compound & symmetry & theory & Im ε_inter at ħω = 0.75 eV \\
\hline
As6Ge5 & No. 167 & ML-r²SCAN & 24.8 \\
PrAl3In4O8 & No. 166 & ML-r²SCAN & 4.52 \\
NiAu2GeSi & No. 129 & ML-r²SCAN & 48.8 \\
Ca2Cu3Pd4Si & P-4m2 & ML-r²SCAN & 52 \\
HfGa & Cmcm & ML-r²SCAN & 21.3 \\
NbRu2RhB & No. 123 & ML-r²SCAN & 20.7 \\
WLaFe4 & No. 216 & ML-r²SCAN & 48.0 \\
Ca2IrGa3 & No. 47 & ML-r²SCAN & 28.4 \\
Ba3Ta2O7 & No. 65 & ML-r²SCAN & 5.7 \\
AuHgZn2As2Br2 & Pmma & ML-r2SCAN+rVV10 & 2.59 \\
Ta2Ni4Sn3Te5Se4 & No. 187 & ML-r2SCAN+rVV10 & 18.4 \\
Y2Zn12Si7 & P-3 & ML-r²SCAN & 34.3 \\